# Properties predicted by machine learning for known or invented materials

ML-hybrid DFT (HSE06) run on Al2TiO4(OH)2 (space group C2/c) finished: electronic contribution to the dielectric constant = 3.34
ML-DFT (r2SCAN) run on C2H3F2NO (space group P2_1/c) finished: optical dielectric constant calculated with r2SCAN = 2.23
ML-DFT (r2SCAN) run on monoclinic perovskite ScBiO3 finished: optical dielectric constant calculated with r2SCAN = 5.18
ML-hybrid DFT (HSE06) run on Cs2LiTlF6 (space group C2221) finished: electronic contribution to the dielectric constant = 2.34